Machine-learning estimates, not calculations

Formula	Space group	Case	Theory	Remark	Result
α-aluminum(III) oxide	-	In-N pair (In_Al–N_i)	ML-DFT-HSE06	-	binding energy of the complex (positive means attraction) for neutral pair from neutral constituents 0.11 eV
monoclinic zirconium(IV) oxide	-	interstitial Pd (Pd_i) diffusion, 3+ charge state	ML-predicted DFT-HSE06	-	migration barrier 3.25 eV
low quartz (silicon(IV) oxide)	-	Ga-Fe pair (Ga_Si–Fe_i)	surrogate DFT-HSE06	-	binding energy of the complex (positive means attraction) for Fermi energy at the valence band edge 1.54 eV
zinc-blende gallium monoarsenide	-	Ti-Zn pair (Ti_Ga–Zn_Ga)	estimated DFT-HSE06	-	binding energy of the complex (positive means attraction) for Ti_Ga^+1 + Zn_Ga^-1 -> (Ti_Ga–Zn_Ga)^0 0.33 eV
hexagonal gallium mononitride	-	Li-O pair (Li_Ga–O_i)	estimated DFT-HSE06	shallow levels aren't counted	(0/-1) acceptor level above the valence band 1.15 eV
CuAu-I ordered InGaAs2	P-4m2	Ge on In's site next to Te on As's site, an ordered alloy	estimated DFT-HSE06	-	binding energy of the complex (positive means attraction) for Ge_In^+1 + Te_As^+1 -> (Ge_In–Te_As)^+2 -0.44 eV
3C-gallium monophosphide	-	Si-Y pair (Si_P–Y_Ga)	ML-predicted DFT-HSE06	-	binding energy of the complex (positive means attraction) for Si_P^-1 + Y_Ga^0 -> (Si_P–Y_Ga)^-1 -0.18 eV
2H-MoS2	P63/mmc	Ba on Mo's site next to Se on S's site	ML-predicted DFT-HSE06	-	binding energy of the complex (positive means attraction) for Ba_Mo^-2 + Se_S^0 -> (Ba_Mo–Se_S)^-2 -0.09 eV
zinc-blende indium monophosphide	-	Sn-Li pair (Sn_In–Li_i)	estimated DFT-HSE06	-	binding energy of the complex (positive means attraction) for Sn_In^+1 + Li_i^+1 + 2 e⁻ -> (Sn_In–Li_i)^0 -0.3 eV
β-gallium sesquioxide	C2/m	Lu-Nb pair (Lu_Ga–Nb_Ga)	ML-DFT-HSE06	-	binding energy of the complex (positive means attraction) for Lu_Ga^0 + Nb_Ga^0 -> (Lu_Ga–Nb_Ga)^0 0.12 eV
GeO2	P42/mnm	N migration by the vacancy mechanism, rutile, on O's site, paired with a vacancy of O, charge +3	surrogate DFT-r2SCAN	-	migration barrier 2.23 eV
beta-Si3N4	P63/m	Ge on Si's site next to Zr on Si's site	estimated DFT-HSE06	-	binding energy of the complex (positive means attraction) for neutral pair from neutral constituents -0.05 eV